Output of a DFT surrogate for materials that may not exist (not simulated directly)

tricalcium arsenate (Ca₃(AsO₄)₂) in R3̄m
functional: ML-r2SCAN
Poisson's coefficient ν: 0.337

Ag₂CoFe₃O₈ in P4/mnc
functional: ML-r2SCAN+U
modulus of elasticity in tension: 130 GPa

B₁₆Cl₂H₁₂N₄ in P2₁/c
functional: ML-r2SCAN+rVV10
estimated minimum vertical band gap in the presence of SOC: 3.86 eV

BaCa₂O₉Si₃ in P1̄, Mn_Ca, defect formation energy minimized over growth conditions
functional: ML-r2SCAN with HSE06 band edges
remark: further charges may be stable
formation energy at the VBM for charge state +2: -2.47 eV